Estimates, from a fitted model

Columns: ML-estimated band gap [eV]; ML-estimated melting temperature [kelvins]; ML-estimated enthalpy of formation [eV/atom]; ML-estimated linear thermal expansion coefficient [10⁻⁶/K]; ML-estimated heat conductivity [W/m·K]
Cr0.2Gd0.8TaO4 is 4.1 2156 -3.4 7.2 2.51
Ge0.13TePb0.87 is 0.30 1090 -0.33 21 1.33
Bi0.46Sb1.54Se2.86S0.14 (#62) is 1.0 874 -0.26 18 0.60
YPrSe3 is 1.6 1813 -2.2 12 1.24
Ca0.04Ba0.96Al2Se4 is 4.1 1471 -1.6 14 1.27
YBSO2 is 4.1 1489 -2.8 8 5.6
TaPbS2I is 0.9 1197 -0.8 15 1.20
Cr3ScTe6 is 0.16 1335 -0.64 12 1.50
FeBa6B2N7 is 1.1 1342 -1.0 15 1.52
In0.2Ga0.8As0.77P0.23 (R3m) is 1.5 1315 -0.42 6.4 6.8
Cs2CaSi3Te8 is 1.6 901 -0.71 23 0.52
Sr1.41Eu0.59GeSe4 is 2.0 1320 -1.5 14 0.79
Y0.57Eu0.43Cl3Se4 is 1.8 681 -1.1 22 1.04
Cs2HfMo2.7Se0.3O12 is 3.3 1324 -2.3 15 1.58
Ca2BrN is 3.0 1735 -1.7 17 3.72
MgNa2Ge2O6 is 5.0 1338 -2.2 12 3.31
RbPTe6 (Pca21) is 1.3 645 -0.26 28 0.53
KGdFe2O5 is 2.0 1737 -2.4 12 3.62
CuYCaO2F3 is 2.8 1565 -3.3 14 3.36
InAs0.96Sb0.04 is 0.36 1116 -0.28 4.9 12.4
Ag2KPSe4 is 2.2 891 -0.45 19 0.444
HgK2S2 is 2.8 920 -1.0 27 1.18
Bi4Se3O4 is 0.8 1045 -0.9 17 1.14
Ba2PtS3 is 1.4 1676 -1.7 13 1.33
CsErGeS4 is 3.2 1331 -1.5 17 1.05
Rb2PtBr3.2Cl0.8 is 1.8 759 -1.4 44 0.68
Ga3KSb2Se2 is 1.1 999 -0.60 19 1.96
LuFO is 7.2 2412 -4.2 12 5.7
Eu3As1.95Al0.05S8 is 1.6 1203 -1.3 13 1.33
HfSeO is 2.5 2099 -2.7 7.5 4.17
Pt2PBrO4 (Ama2) is 2.1 1049 -1.2 13 5.2
La2Te2MoO10 (#2) is 3.4 1399 -2.4 12 1.31